Cs$_2$AgBe(OCN)$_5$ (space group Pmn2$_1$, #31) / ML-r²SCAN / hole mass: 11.9 m_e
Ga(010) on SrO(001) (rock salt structure) / ML-r2SCAN+rVV10 with HSE06 band edges / electron barrier: 2.30 eV
C$_4$H$_5$N$_3$O$_2$ (space group P2$_1$/c, #14) / ML-r2SCAN+rVV10 / electron effective mass: 4.6 m_e
a-SiO$_2$/a-HfO$_2$ (oxide layer: 50% Pr + 50% W) / ML-r²SCAN (remark: a learned potential made the glass; this method failed a lab check; the HfO2 is largely crystalline) / threshold shift: -0.383 V
MoO$_2$F$_2$ (space group Cmcm, #63) / ML-r2SCAN and r2SCAN+rVV10 / electronic permittivity: 3.40
(20$\bar{1}$)-oriented Hf$_3$IrGe$_3$ surface (space group C2/m, #12) / ML-r²SCAN / adsorption energy of F by r2SCAN: -2.37 eV
Sr$_3$UN$_4$ (space group Pmn2$_1$, #31), yttrium-for-uranium substitution (Y$_{U}$) / ML-DD-RSH-CAM (remark: further charges may be stable) / transition level above valence band (0/-1): 1.10 eV
SrHfO$_3$–BiSc$_{0.25}$Lu$_{0.75}$O$_3$ heterointerface, coherently strained to (001)-oriented Ba$_{0.5}$Sr$_{0.5}$ZrO$_3$ / an ML model of a dielectric-dependent hybrid+SOC (remark: this method failed a lab check) / electron barrier from the first layer into the second: -1.56 eV
(131)-oriented Y$_3$PS$_2$ surface (space group C2/m, #12) / ML-r²SCAN / surface energy: 0.76 J/m2
amorphous As38Sb6Ga4Te34Se18 / ML-r2SCAN+D3 (remark: a learned potential made the glass) / estimated gap without tail states: 1.17 eV
AlAs0.5625Sb0.4375/In0.1875Al0.8125As0.8125Sb0.1875 on InP(001) / ML-HSE06+SOC (remark: this method failed a lab check) / hole barrier from the first layer into the second: 0.11 eV
amorphous In$_{24.8}$Mg$_{10.5}$Lu$_{6.7}$O$_{57.9}$ / ML-r2SCAN+rVV10 (remark: a learned potential made the glass) / formation energy: -2.32 eV/atom